Surrogate-model predictions

With ML-estimated r²SCAN+rVV10, we obtain for α-W (100) on top of cubic BaF2 (111) (remark: this method failed a lab check: work of separation) an ideal work of separation of 1.13 J m-2.

With ML-estimated r²SCAN+rVV10, we obtain for orthorhombic ZrGe2 (010) on top of face-centered cubic Rh (111) an ideal work of separation of 4.1 J m-2.